Surrogate-model predictions

4H-SiC, silicon-site scandium neighboring silicon-site yttrium (Sc_{Si}–Y_{Si}); ML-estimated HSE (remark: shallow levels aren't counted); (0/+1) level relative to the valence band maximum: 0.1 eV
diamond-cubic Ge in Fd-3m, Sn on Ge's site next to interstitial Mn; ML-HSE (remark: shallow levels aren't counted); (0/+1) level relative to the valence band maximum: 0.64 eV
Si, cobalt interstitial neighboring the nickel interstitial (Co_{i}–Ni_{i}); ML-HSE (remark: shallow levels aren't counted); (0/+1) level relative to the valence band maximum: 1.02 eV
HfO2 in Pca21, C on O's site next to Lu on Hf's site; ML-predicted HSE (remark: shallow levels aren't counted); (0/+1) level relative to the valence band maximum: 3.17 eV
monoclinic ZrO2 in P21/c, zirconium-site rhenium neighboring zirconium-site titanium (Re_{Zr}–Ti_{Zr}); estimated HSE (remark: shallow levels aren't counted); (−3/−2) level relative to the valence band maximum: 5.01 eV
Si2N2O in Cmc21, Al on Si's site next to F on N's site; ML-estimated HSE (remark: shallow levels aren't counted); (−3/−1) level relative to the valence band maximum: 6.08 eV
α-Al2O3 in R-3c, Ga on Al's site next to interstitial Cl; surrogate HSE (remark: shallow levels aren't counted); (−1/0) level relative to the valence band maximum: 4.43 eV
2H-WSe2, tungsten-site copper neighboring tungsten-site rhenium (Cu_{W}–Re_{W}); ML-HSE (remark: shallow levels aren't counted); (−1/0) level relative to the valence band maximum: 0.46 eV
cassiterite (SnO2), tin-site phosphorus neighboring tin-site titanium (P_{Sn}–Ti_{Sn}); ML-estimated HSE (remark: shallow levels aren't counted); (+1/+2) level relative to the valence band maximum: 0.37 eV
hexagonal La2O3 in P-3m1, lanthanum-site hafnium neighboring lanthanum-site scandium (Hf_{La}–Sc_{La}); ML-predicted HSE (remark: shallow levels aren't counted); (−1/+1) level relative to the valence band maximum: 4.88 eV
wurtzite ZnO in P63mc, C on Zn's site next to interstitial Zn; surrogate HSE (remark: shallow levels aren't counted); (+2/+4) level relative to the valence band maximum: 0.88 eV
tungstenite (WS2) in P63/mmc, sulfur-site fluorine neighboring the chlorine interstitial (F_{S}–Cl_{i}); surrogate HSE (remark: shallow levels aren't counted); (0/+1) level relative to the valence band maximum: 0.29 eV
beta-Ga2O3, gallium-site iron neighboring gallium-site tungsten (Fe_{Ga}–W_{Ga}); ML-estimated HSE (remark: shallow levels aren't counted); (+1/+2) level relative to the valence band maximum: 2.49 eV
HfZrO4 in Pc, zirconium-site calcium neighboring hafnium-site tungsten (Ca_{Zr}–W_{Hf}), alloy with ordered site occupancy; surrogate HSE (remark: shallow levels aren't counted); (−2/−1) level relative to the valence band maximum: 3.87 eV
diamond (C), substitutional arsenic neighboring the lithium interstitial (As_{C}–Li_{i}); ML-HSE (remark: shallow levels aren't counted); (0/+1) level relative to the valence band maximum: 2.81 eV
cubic BAs in F-43m, arsenic-site sulfur neighboring the hydrogen interstitial (S_{As}–H_{i}); ML-predicted HSE (remark: shallow levels aren't counted); (0/+1) level relative to the valence band maximum: 0.12 eV
wurtzite GaN in P63mc, As on Ga's site next to W on Ga's site; ML-HSE (remark: shallow levels aren't counted); (+4/+5) level relative to the valence band maximum: 0.44 eV
MgO in Fm-3m, B on Mg's site next to interstitial Ni; surrogate HSE (remark: shallow levels aren't counted); (+3/+4) level relative to the valence band maximum: 0.28 eV
alpha-quartz GeO2, oxygen-site chlorine neighboring germanium-site magnesium (Cl_{O}–Mg_{Ge}); surrogate HSE (remark: shallow levels aren't counted); (+1/+2) level relative to the valence band maximum: 0.32 eV
cubic Y2O3 in Ia-3, yttrium-site germanium neighboring the lithium interstitial (Ge_{Y}–Li_{i}); ML-HSE (remark: shallow levels aren't counted); (−2/−1) level relative to the valence band maximum: 4.77 eV
alpha-quartz SiO2 in P3221, silicon-site boron neighboring silicon-site scandium (B_{Si}–Sc_{Si}); estimated HSE (remark: shallow levels aren't counted); (−2/−1) level relative to the valence band maximum: 3.65 eV
AlN, aluminum-site silicon neighboring aluminum-site tin (Si_{Al}–Sn_{Al}); ML-predicted HSE (remark: shallow levels aren't counted); (0/+2) level relative to the valence band maximum: 3.87 eV
HfSiO4 in I41/amd, Y on Hf's site next to interstitial Fe; ML-HSE (remark: shallow levels aren't counted); (+2/+3) level relative to the valence band maximum: 0.78 eV
fluorite CaF2, calcium-site copper neighboring the beryllium interstitial (Cu_{Ca}–Be_{i}); ML-predicted HSE (remark: shallow levels aren't counted); (−3/−1) level relative to the valence band maximum: 9.09 eV
h-BN in P63/mmc, C on B's site next to Sc on B's site; surrogate HSE (remark: shallow levels aren't counted); (−1/0) level relative to the valence band maximum: 4.82 eV
zinc-blende ZnS, zinc-site calcium neighboring a sulfur vacancy defect (Ca_{Zn}–v_{S}); estimated HSE (remark: shallow levels aren't counted); (−1/0) level relative to the valence band maximum: 2.99 eV
rhombohedral LaAlO3 in R-3c, oxygen-site arsenic neighboring aluminum-site magnesium (As_{O}–Mg_{Al}); ML-HSE (remark: shallow levels aren't counted); (−2/−1) level relative to the valence band maximum: 2.8 eV